ML-r²SCAN with HSE06 band edges gives Co on In's site in InAl2P3 (Cc) (remark: further charges may be stable) a transition level above valence band (+1/0) of 0.22 eV.
ML-r²SCAN with HSE06 band edges gives an oxygen-site vacancy (V(O)) in Li₂Pt(NO₃)₆ (#143) (remark: further charges may be stable) a transition level above valence band (+1/0) of 0.70 eV.
ML-HSE gives a substitutional oxygen impurity at the fluorine site (O(F)) in BaZnF₄ (#36) (remark: further charges may be stable) a transition level above valence band (+1/0) of 0.82 eV.
ML-HSE gives a substitutional nitrogen impurity at the oxygen site (N(O)) in La₂O₃ (#206) (remark: further charges may be stable) a transition level above valence band (+1/0) of 1.78 eV.
ML-r²SCAN+rVV10 with HSE06 band edges gives a substitutional lanthanum impurity at the calcium site (La(Ca)) in SrCaSe₂ (#129) (remark: further charges may be stable) a transition level above valence band (+1/0) of 2.95 eV.
ML-DD-RSH-CAM predicts that a substitutional molybdenum impurity at the arsenic site (Mo(As)) in Zn₂As₂O₇ (#15) (remark: further charges may be stable) has a transition level above valence band (+1/0) of 4.61 eV.
ML-HSE predicts that an antimony-site vacancy (V(Sb)) in Cd₂AcSbP₄ (#82) (remark: further charges may be stable) has a transition level above valence band (+1/0) of 0.96 eV.
ML-HSE predicts that a substitutional magnesium impurity at the copper site (Mg(Cu)) in YCuO₂ (#194) (remark: further charges may be stable) has a transition level above valence band (+1/0) of 2.50 eV.
ML-r²SCAN with HSE06 band edges gives a substitutional titanium impurity at the lutetium site (Ti(Lu)) in Lu₂O₃ (#206) (remark: further charges may be stable) a transition level above valence band (+1/0) of 3.69 eV.
ML-HSE gives a barium self-interstitial (Baᵢ) in BaCu₂O₂ (#141) (remark: further charges may be stable) a transition level above valence band (+1/0) of 2.57 eV.
ML-r²SCAN with HSE06 band edges predicts that a substitutional nitrogen impurity at the oxygen site (N(O)) in Sr₃Sc₃Ge₂SbO₁₄ (#150) (remark: further charges may be stable) has a transition level above valence band (+1/0) of 1.47 eV.
ML-HSE predicts that lithium in an interstitial position (Liᵢ) in Cd₂SeS (#156) (remark: further charges may be stable) has a transition level above valence band (+1/0) of 1.74 eV.
ML-r²SCAN with HSE06 band edges predicts that a substitutional chlorine impurity at the oxygen site (Cl(O)) in MgHfO₃ (#62) (remark: further charges may be stable) has a transition level above valence band (+1/0) of 5.86 eV.
ML-DD-RSH-CAM gives Al on Mg's site in Mg2Cd2TeSe3 (C2) (remark: further charges may be stable) a transition level above valence band (+1/0) of 2.94 eV.
ML-DD-RSH-CAM gives antisite selenium on the lead sublattice (Se(Pb)) in PbSe₂ (#137) (remark: further charges may be stable) a transition level above valence band (+1/0) of 0.26 eV.
ML-r²SCAN+rVV10 with HSE06 band edges predicts that a substitutional antimony impurity at the tin site (Sb(Sn)) in Li₂SnSe₃ (#44) (remark: further charges may be stable) has a transition level above valence band (+1/0) of 0.88 eV.
ML-HSE predicts that antisite silver on the ruthenium sublattice (Ag(Ru)) in AgRuO(PO₄) (#62) (remark: further charges may be stable) has a transition level above valence band (+1/0) of 0.03 eV.
ML-r²SCAN with HSE06 band edges gives I on O's site in Ba2Ta2O7 (Cmc21) (remark: further charges may be stable) a transition level above valence band (+1/0) of 4.15 eV.
ML-DD-RSH-CAM gives a substitutional vanadium impurity at the aluminum site in YAlOSe (#129) (remark: further charges may be stable) a transition level above valence band (+1/0) of 0.04 eV.
ML-HSE predicts that an oxygen self-interstitial (Oᵢ) in KNbO₃ (#148) (remark: further charges may be stable) has a transition level above valence band (+1/0) of 1.30 eV.
ML-DD-RSH-CAM gives a substitutional magnesium impurity at the copper site (Mg(Cu)) in P-phase Cu₂MoS₄ (remark: further charges may be stable) a transition level above valence band (+1/0) of 1.07 eV.
ML-DD-RSH-CAM gives antisite antimony on the gallium sublattice (Sb(Ga)) in Ga₄SbP₃ (#215) (remark: further charges may be stable) a transition level above valence band (+1/0) of 0.98 eV.
ML-HSE gives hydrogen in an interstitial position (Hᵢ) in AgHg₂BS₄ (#31) (remark: further charges may be stable) a transition level above valence band (+1/0) of 1.61 eV.
ML-r²SCAN with HSE06 band edges gives a substitutional nitrogen impurity at the oxygen site (N(O)) in Ba₃SrZn₂W₂O₁₂ (#160) (remark: further charges may be stable) a transition level above valence band (+1/0) of 1.50 eV.